Predictions of a model fitted to DFT for materials that may not exist (not calculations)

With ML-r2SCAN+rVV10, we obtain for a film of hexagonal Co(10-10) on CoSn(10-10) a junction contact potential of 0.48 eV.
Calculations on ordered BeTe0.5Se0.5 (Pna21) with ML-r2SCAN + spin-orbit coupling yield a linear spin-splitting coefficient of the conduction band of 0.0796 eV Å.
Calculations on Ir2CrAl (Fm-3m) with ML-DFT-r2SCAN yield a largest sphere-integrated spin magnetisation of 2.61 μB.
With ML-DFT-r2SCAN, we obtain for ordered Cd0.5Hg0.5Te (I41/amd) an electron polaron binding energy Ep of 13 meV.
Calculations on the (010) facet of Zr2Ti2PtO10 (Cmmm) with ML-DFT-r2SCAN yield a predicted Eg,surf of 1.11 eV.
With ML-DFT-r2SCAN, we obtain for Rb4Ti2Cu3GeSe8 (P4mm) a mass density of 4.57 g/cm^3.
With ML-DFT-r2SCAN, we obtain for Y3CrB7 (Cmcm) a characteristic Debye temperature Θ of 781 K.
Calculations on BaAg2Ga2 (C2/m) with ML-DFT-r2SCAN yield an ε″ (interband, 3 eV) of 8.5.
With ML-DFT-r2SCAN, we obtain for Ta2IrPd6 (I4mm) a plasma frequency along the direction where it is lowest of 2.73 eV.
Calculations on La5O4(SeO3)2Br3 (R-3c) with ML-DFT-HSE06 yield a predicted direct band gap of 5.22 eV.
With ML-DFT-r2SCAN, we obtain for Sc2Au3Mg (Fmmm) a plasma frequency along the direction where it is lowest of 3.67 eV.
Calculations on Os4IrGa3 (Pmm2) with ML-DFT-r2SCAN yield a volume-normalized absorption cross section of a small nanosphere in water (400–700 nm) of 11.3 μm²/μm³.